Machine-learning estimates, not calculations

When the magnesium-phosphorus pair (Mg_{Mo}–P_{S}) in 2H-molybdenum disulfide is calculated with ML-hybrid DFT (HSE06) (remark: shallow levels aren't counted), the transition level below conduction band (-1/-2) is 0.32 eV.
When migration of the Si_{Co}–V_{Co} pair in hcp cobalt is calculated with estimated DFT (r2SCAN), the migration barrier is 0.78 eV.
We ran ML-predicted hybrid DFT (HSE06) on the sodium-titanium pair (Na_{Ga}–Ti_{Ga}) in β-gallium oxide (C2/m, monoclinic) and found that its binding energy (positive if they attract) (Fermi level at the conduction band's bottom) is 0.53 eV.
When F on As's site next to P on Ga's site in zinc-blende GaAs (F-43m) is calculated with ML-hybrid DFT (HSE06), the binding energy (positive if they attract) (F_As(0) + P_Ga(0) → F_As–P_Ga(0)) is 1.92 eV.
We ran ML-estimated hybrid DFT (HSE06) on C on O's site next to Sc on Sn's site in rutile SnO2 (P42/mnm) and found that its binding energy (positive if they attract) (C_O(+4) + Sc_Sn(-1) → C_O–Sc_Sn(+3)) is 2.36 eV.
We ran ML-hybrid DFT (HSE06) on the iron-gallium pair (Fe_{Si}–Ga_{Si}) in beta-silicon carbide (remark: shallow levels aren't counted) and found that its transition level above valence band (+1/0) is 0.16 eV.
When the lithium-manganese pair (Li_{Ge}–Mn_{Si}) in zinc-blende SiGe (F-43m, cubic) (modeled as an ordered alloy) is calculated with estimated hybrid DFT (HSE06), the binding energy (positive if they attract) (Li_Ge(-1) + Mn_Si(+1) → Li_Ge–Mn_Si(0)) is 1.35 eV.
We ran estimated hybrid DFT (HSE06) on the manganese-selenium pair (Mn_{Al}–Se_{N}) in wurtzite aluminum nitride (P63mc, hexagonal) and found that its binding energy (positive if they attract) (between neutral defects) is 4.11 eV.
When Cl on O's site next to Ti on Al's site in rhombohedral LaAlO3 (R-3c) is calculated with ML-predicted hybrid DFT (HSE06), the binding energy (positive if they attract) (between neutral defects) is 0.19 eV.
When Sr on Ga's site next to interstitial F in wurtzite GaN (P63mc) is calculated with surrogate hybrid DFT (HSE06), the binding energy (positive if they attract) (between neutral defects) is 1.4 eV.
We ran ML-predicted hybrid DFT (HSE06) on As on O's site next to C on O's site in wurtzite ZnO (P63mc) and found that its binding energy (positive if they attract) (As_O(+1) + C_O(+2) → As_O–C_O(+3)) is 2.18 eV.
When copper diffusing interstitially in diamond-cubic germanium (q=0) is calculated with ML-predicted DFT (r2SCAN), the migration barrier is 0.11 eV.